Machine-learning estimates, not calculations

| Crystal | Symmetry | System | Theory | Result |
|---|---|---|---|---|
| 2H-aluminum nitride | - | iron–hydrogen complex ($\mathrm{Fe_{Al}}$–$\mathrm{H_{i}}$) | ML-predicted HSE06 hybrid DFT | binding energy of the complex for Fermi level in the middle of the gap (isolated defects minus complex) 1.08 eV |
| bixbyite scandium oxide | - | carbon–gallium complex ($\mathrm{C_{Sc}}$–$\mathrm{Ga_{Sc}}$) | estimated HSE06 hybrid DFT | binding energy of the complex for ($\mathrm{C_{Sc}}$-$\mathrm{Ga_{Sc}}$)$^{•••}$ formed from $\mathrm{C_{Sc}}^{••}$ + $\mathrm{Ga_{Sc}}^{•}$ (isolated defects minus complex) 0.36 eV |
| anatase TiO2 | I41/amd | Cu on Ti's site next to N on O's site | estimated HSE06 hybrid DFT | binding energy of the complex for Fermi level at the host's own trapped hole's level (isolated defects minus complex) 0.55 eV |
| monoclinic ZrO2 | P21/c | Mo on Zr's site next to interstitial Be | ML-predicted HSE06 hybrid DFT | binding energy of the complex for ($\mathrm{Mo_{Zr}}$-$\mathrm{Be_{i}}$)$^{•}$ formed from $\mathrm{Mo_{Zr}}$′ + $\mathrm{Be_{i}}^{••}$ (isolated defects minus complex) 0.88 eV |
| ordered Hf$_{0.5}$Zr$_{0.5}$O$_{2}$ | No. 7 | phosphorus–fluorine complex ($\mathrm{P_{O}}$–$\mathrm{F_{i}}$), ordered alloy | ML-predicted HSE06 hybrid DFT | binding energy of the complex for Fermi level at the host's own trapped hole's level (isolated defects minus complex) 1.27 eV |
| cuprite (cuprous oxide) | - | fluorine–hydrogen complex ($\mathrm{F_{i}}$–$\mathrm{H_{i}}$) | ML-HSE06 hybrid DFT | binding energy of the complex for ($\mathrm{F_{i}}$-$\mathrm{H_{i}}$)′ formed from $\mathrm{F_{i}}$′ + $\mathrm{H_{i}}^{×}$ (isolated defects minus complex) 0.39 eV |
| c-boron nitride | - | selenium–potassium complex ($\mathrm{Se_{N}}$–$\mathrm{K_{i}}$) | ML-estimated HSE06 hybrid DFT | binding energy of the complex for Fermi level at the conduction band minimum (isolated defects minus complex) 1.28 eV |
| alpha-Al2O3 | R-3c | Na on Al's site next to W on Al's site | ML-HSE06 hybrid DFT | binding energy of the complex for ($\mathrm{Na_{Al}}$-$\mathrm{W_{Al}}$)′′ formed from $\mathrm{Na_{Al}}$′′ + $\mathrm{W_{Al}}^{×}$ (isolated defects minus complex) 0.21 eV |
| zinc-blende GaP | F-43m | As on P's site next to interstitial H | estimated HSE06 hybrid DFT | binding energy of the complex for Fermi level at the conduction band minimum (isolated defects minus complex) 0.24 eV |
| zincblende gallium arsenide | - | beryllium–indium complex ($\mathrm{Be_{Ga}}$–$\mathrm{In_{Ga}}$) | ML-predicted HSE06 hybrid DFT | binding energy of the complex for neutral defects (isolated defects minus complex) 0.02 eV |
| β-Si3N4 | P63/m | Sr on Si's site next to interstitial Be | ML-estimated HSE06 hybrid DFT | binding energy of the complex for ($\mathrm{Sr_{Si}}$-$\mathrm{Be_{i}}$)$^{•}$ formed from $\mathrm{Sr_{Si}}$′ + $\mathrm{Be_{i}}^{••}$ (isolated defects minus complex) 2.7 eV |
| C-type yttrium oxide | - | beryllium–fluorine complex ($\mathrm{Be_{Y}}$–$\mathrm{F_{O}}$) | surrogate HSE06 hybrid DFT | binding energy of the complex for neutral defects (isolated defects minus complex) 4.76 eV |